Formula & Symmetry & Case & Method & Result \\
\hline
Sr8Ce7Ti2Al14O47 & I41/acd & - & ML-r2SCAN & electronic permittivity 4.2 \\
Li2ScGa & F-43m & (110) surface & ML-r2SCAN & work function 3.5 eV \\